Rough figures, taken from calculations and perturbed at random

When substitutional F on the O sublattice paired with the La vacancy in rhombohedral LaAlO3 is calculated with approximate HSE06, the +1/0 ionization level above the VBM is 0.48 eV. We ran approximate HSE06 on a single Be atom replacing C as a nearest neighbour of S substituting for C in diamond and found that its binding energy evaluated at the conduction band's bottom is 2.03 eV. We ran approximate r2SCAN on S(O) diffusing via V(O), q = 0 in ZnO [P63mc] (wurtzite) (remark: In r2SCAN, at the highest saddle, a mostly filled level lies 0.18 eV above the host's conduction edge, so with that method's gap the defect may not hold this charge there) and found that its migration energy (within the (0 0 1) plane) is 2.59 eV. We ran approximate HSE06 on Li occupying one Al site with the Hf_Al substitutional defect as its nearest neighbour in wurtzite AlN and found that its energy of the 0/-1 transition above the valence band top is 1.26 eV. We ran approximate HSE06 on substitutional P on the Ge site and substitutional Al on the Ge site on neighbouring sites in alpha-quartz GeO2 [P3121] and found that its association energy for Al_Ge(0) + P_Ge(+1) → Al_Ge–P_Ge(+1) is 0.78 eV. When Ar_int(0) in Cu2O [Pn-3m] (cuprite) is calculated with approximate HSE06, the long-range migration barrier (in all three dimensions) is 0.3 eV. When a complex of a Cl_S substitution and a H_i interstitial in bulk 2H-MoS2 is calculated with approximate HSE06, the energy gain upon Cl_S(0) + H_i(-1) → Cl_S–H_i(-1) is 1.04 eV. We ran approximate HSE06 on a complex of hafnium at an yttrium site and interstitial hydrogen in cubic Y2O3 and found that its binding energy (positive if they attract) (Hf_Y(0) + H_i(-1) → Hf_Y–H_i(-1)) is 0.45 eV. When S at a N site next to Si on the Ga site in wurtzite GaN is calculated with approximate HSE06, the binding energy, neutral complex from neutral partners is -0.75 eV. When the O vacancy and Ge at a site normally held by Zr on neighbouring sites in monoclinic ZrO2 is calculated with approximate HSE06, the transition level above valence band (+2/0) is 3.11 eV. When migration of interstitial Ta in CaF2 [Fm-3m] (fluorite-type, charge +2, unpaired electrons: 1) is calculated with approximate HSE06, the activation energy for migration (in all three dimensions) is 3.13 eV. When C migration by the interstitial mechanism in MgO [Fm-3m] (rock-salt, charge +4) is calculated with approximate r2SCAN, the rate-limiting migration barrier (in all three dimensions) is 2.5 eV. When the Ge_Al-V_Al complex in α-Al2O3 [R-3c] is calculated with approximate HSE06 (remark: Ge_Al–v_Al can rearrange into a lower defect; v_Al can rearrange into a lower defect), the binding energy when E_F lies at mid-gap is 1.24 eV. When a nearest-neighbor pair of an extra, interstitial H atom and a F_i interstitial in quartz (SiO2) [P3221] is calculated with approximate HSE06, the transition level above valence band (0/-2) is 6.2 eV. We ran approximate HSE06 on Sb on Si's site next to interstitial C in silicon and found that its binding energy (positive if they attract) (Sb_Si(+1) + C_i(-1) → Sb_Si–C_i(0)) is 0.5 eV. We ran approximate HSE06 on the interstitial Hf atom in the +2 charge state in ZnS [F-43m] (zinc-blende) and found that its kinetic barrier to long-range diffusion (in all three dimensions) is 0.81 eV. We ran approximate HSE06 on the nearest-neighbour configuration of Ge occupying one La site and one H atom in an interstitial position in hexagonal La2O3 [P-3m1] (remark: the host may rearrange around Ge_La–H_i(-2); some electrons of Ge_La–H_i(-3) may be the host's own; the host may rearrange around Ge_La–H_i(-3)) and found that its ε(-2/-3) above the valence band maximum is 5.19 eV. We ran approximate r2SCAN on O interstitial in TaN (WC-type) (remark: In r2SCAN a form with the displaced host atom further from the guest, or the host further rearranged, lies up to 2.0 eV below the lowest compact form) and found that its kinetic barrier to long-range diffusion (along [0 0 1]) is 4.32 eV. We ran approximate HSE06 on C on O's site next to La on Hf's site in ferroelectric orthorhombic HfO2 and found that its thermodynamic charge transition level (0/-1) from the valence band is 3.26 eV. When interstitial H next to interstitial H in 4H-SiC is calculated with approximate HSE06, the energy released by the reaction H_i(+1) + H_i(+1) → H_i–H_i(+2) is -0.43 eV. We ran approximate HSE06 on the first-neighbour pair formed by C at a site normally held by Si and a vacant Si site in beta-Si3N4 [P63/m] (remark: the host may rearrange around C_Si–v_Si(-1); C_Si–v_Si can rearrange into a lower defect) and found that its 0/-1 level, VBM-referenced is 1.59 eV. We ran approximate r2SCAN on Si_B with a neighbouring V_B, q = -2 in zinc-blende BAs and found that its migration barrier (in all three dimensions) is 3.74 eV. We ran approximate HSE06 on Mg in place of one B atom next to a vacancy on the B site in cubic BN (remark: Mg_B–v_B can rearrange into a lower defect) and found that its association energy for Mg_B(-1) + v_B(-1) → Mg_B–v_B(-2) is -0.09 eV. When the Nb_Ti-V_Sr pair in tetragonal SrTiO3 is calculated with approximate HSE06 (remark: sensitive to the host's soft mode; the perfect host can distort, which the reference lacks; the host may rearrange around Nb_Ti–v_Sr(+2); a lower state of Nb_Ti–v_Sr(+2) may be missing), the E(+2/-1) − E_VBM is 0.74 eV. When F on O's site next to N on O's site in Hf0.5Zr0.5O2 in hafnia's polar orthorhombic form, with Hf and Zr in alternate (001) planes is calculated with approximate HSE06, the fixed-charge binding energy for F_O(0) + N_O(-1) → F_O–N_O(-1) is -0.17 eV. When an extra H atom between lattice sites directly beside an extra H atom between lattice sites in hafnon, HfSiO4 is calculated with approximate HSE06, the transition level below conduction band (0/-2) is 1.95 eV. We ran approximate HSE06 on F on O's site next to Sn on Ga's site in InGaZnO4 [P2/m] (an ordered alloy) and found that its binding energy evaluated at the conduction band's bottom is -0.19 eV. When the N_O-V_Sc pair in bixbyite Sc2O3 is calculated with approximate HSE06, the transition level for 0/-3 relative to the VBM is 3.01 eV. When diffusing H interstitials [+1] in GaP [F-43m] (zinc-blende) is calculated with approximate r2SCAN, the activation energy for migration (in all three dimensions) is 0.85 eV. We ran approximate r2SCAN on interstitial Cu atoms in charge state +1 in ZnTe [F-43m] (zinc-blende) and found that its hopping barrier for long-range diffusion (in all three dimensions) is 0.26 eV. We ran approximate HSE06 on a complex of substitutional Li on the Ga site and the Cl_O substitutional defect at nearest-neighbour separation in beta-Ga2O3 [C2/m] and found that its energy gain upon Cl_O(+1) + Li_Ga(-2) → Cl_O–Li_Ga(-1) is 1.5 eV. We ran approximate r2SCAN on interstitial Na with charge +1 in YOF (rhombohedral) and found that its migration barrier (within the (0 0 1) plane) is 3.41 eV.